According to ML-r2SCAN with HSE06 band edges, N on O's site in Y9HfNb3SO25 (space group P21) (remark: further charges may be stable) has an E(0/−) - E_VBM of 1.3 eV.

At the ML-DFT-HSE06 level, the point defect v_Au in AuGeSe7Y3 (space group P6_3, no. 173) (remark: further charges may be stable) shows an E(0/−) - E_VBM of 0.2 eV.

At the ML-DD-RSH-CAM level, the point defect Li_Ca in B2CaO6Si (space group R-3, no. 148) (remark: further charges may be stable) shows an E(0/−) - E_VBM of 2.6 eV.

At the ML-r2SCAN with HSE06 band edges level, the point defect H_i in barium azide (space group P2_1/m, no. 11) (remark: further charges may be stable) shows an E(0/−) - E_VBM of 3.0 eV.

At the ML-r2SCAN with HSE06 band edges level, the point defect O_F in barium copper sulfur fluoride (space group P4/nmm, no. 129) (remark: further charges may be stable) shows an E(0/−) - E_VBM of 0.1 eV.

At the ML-DFT-HSE06 level, the point defect Si_i in Co2O5Si (space group Pnnm, no. 58) (remark: further charges may be stable) shows an E(0/−) - E_VBM of 2.8 eV.

According to ML-DD-RSH-CAM, the point defect Ti_Al in Al2Ba3F12 (space group Pnnm, no. 58) (remark: further charges may be stable) has an E(0/−) - E_VBM of 8.9 eV.

At the ML-r2SCAN with HSE06 band edges level, the point defect Ca_Mg in ordered Mg0.8Cd0.2S (space group I-4m2, no. 119) (remark: further charges may be stable) shows an E(0/−) - E_VBM of 4.2 eV.

According to ML-DFT-HSE06, O on F's site in KY3F10 (space group Fm-3m) (remark: further charges may be stable) has an E(0/−) - E_VBM of 3.6 eV.

According to ML-r2SCAN with HSE06 band edges, the point defect Na_Ba in post-aragonite barium carbonate (remark: further charges may be stable) has an E(0/−) - E_VBM of 1.3 eV.

At the ML-DFT-HSE06 level, the point defect O_As in arsenic(III) sulfide (space group P2_1/c, no. 14) (remark: further charges may be stable) shows an E(0/−) - E_VBM of 1.3 eV.

According to ML-r2SCAN+rVV10 with HSE06 band edges, the point defect S_i in magnesium thiochromite (space group P-3m1, no. 164) (remark: further charges may be stable) has an E(0/−) - E_VBM of 1.8 eV.